Rough figures, taken from calculations and perturbed at random.

For reference, the approximate HSE E<sub>b</sub> for Fermi level at the host's own trapped electron's level (energy cost of separating the pair) for an oxygen–silicon divacancy (V<sub>O</sub>–V<sub>Si</sub>) in zirconium silicate (I4<sub>1</sub>/amd) (remark: v_O–v_Si can rearrange into a lower defect; v_Si can rearrange into a lower defect) is about -0.8 eV.
The approximate HSE functional places the E<sub>b</sub> for neutral pair from neutral constituents (energy cost of separating the pair) for Al on Ge's site next to Y on Ge's site in α-quartz GeO2 (P3121) (remark: Al_Ge–Y_Ge can rearrange into a lower defect; Y_Ge can rearrange into a lower defect) at about 1.79 eV.
For a substitutional Si impurity (Al or Ga site) at the AlAs/GaAs(001) interface (1.56×10¹⁴ per cm²), approximate r²SCAN gives the dopant energy in bulk AlAs relative to bulk GaAs as about 0.00 eV.
Going by approximate r²SCAN+rVV10, the work of separation for I41/amd YSi2(103) on P63/mmc Ti2InN(0001) should be about 3.50 J m-2.
Next is P-421m AgYTe2(001) on I-43d Bi4Ge3O12(100), where approximate r²SCAN+rVV10 with HSE06 band edges puts the conduction band offset E<sub>c</sub>(AgYTe<sub>2</sub>) − E<sub>c</sub>(Bi<sub>4</sub>Ge<sub>3</sub>O<sub>12</sub>) at -0.30 eV.
When the Zn–vacancy complex (Zn<sub>Al</sub>–V<sub>Al</sub>) in aluminum nitride (remark: Zn_Al–v_Al can rearrange into a lower defect; v_Al can rearrange into a lower defect) is treated with approximate HSE, the E<sub>b</sub> for neutral pair from neutral constituents (energy cost of separating the pair) is 0.29 eV.
Result for the C–N complex (C<sub>Si</sub>–N<sub>O</sub>) in low quartz (silica), approximate HSE level, E<sub>b</sub> for (C<sub>Si</sub>-N<sub>O</sub>)′ from C<sub>Si</sub><sup>×</sup> + N<sub>O</sub>′ (energy cost of separating the pair): about 0.22 eV.
The approximate HSE data give the E<sub>b</sub> for neutral pair from neutral constituents (energy cost of separating the pair) for N on S's site next to a vacancy of Mo in 2H-MoS2 (P63/mmc) (remark: N_S–v_Mo can rearrange into a lower defect) as about 0.84 eV.
The short answer is that the approximate r²SCAN lowest energy found relative to the nearest-neighbour configuration for defects 4.36 Å apart in charge state -2 for the N–Sc complex (N<sub>O</sub>–Sc<sub>Hf</sub>) in monoclinic hafnia is about -0.3 eV.
For a system consisting of InSe on Bi2Te2S (remark: this method failed a lab check: barrier for holes), the approximate r²SCAN+rVV10 with HSE06 band edges valence band offset E<sub>v</sub>(Bi<sub>2</sub>Te<sub>2</sub>S) − E<sub>v</sub>(InSe) is 1.01 eV.
Entry for Mg in Ru at 550 K: approximate r²SCAN grain-boundary segregation free energy ΔG<sub>seg</sub> = about -0.73 eV.
System: InAs0.1875P0.8125/In0.4375Al0.3125Ga0.25As on InP(001); functional: approximate HSE06 with spin–orbit coupling; valence band offset E<sub>v</sub>(InAs<sub>0.1875</sub>P<sub>0.8125</sub>) − E<sub>v</sub>(In<sub>0.4375</sub>Al<sub>0.3125</sub>Ga<sub>0.25</sub>As): -0.1 eV.
